Machine-learning estimates, not calculations

Pm-3m HoHg(100) on P-4m2 AlGaAs2(001) [zincblende (100)] was studied in ML-estimated r2SCAN+rVV10 (remark: this method failed a lab check: work of separation), where its W_sep equals 2.66 J/m2.
Within ML-estimated r2SCAN+rVV10, vacancy-ordered double perovskite cesium zirconium chloride (110) on top of cubic indium arsenide (110) is found to have a W_sep of 0.16 J/m2.
Within ML-estimated r2SCAN+rVV10, tetragonal tin(100) on top of orthorhombic phosphorus(010) (remark: this method failed a lab check: work of separation) is found to have a W_sep of 0.48 J/m2.
cubic LaPt2(111) on top of cubic lead titanate (110) was studied in ML-estimated r2SCAN+rVV10 (remark: this method failed a lab check: work of separation), where its W_sep equals 2.17 J/m2.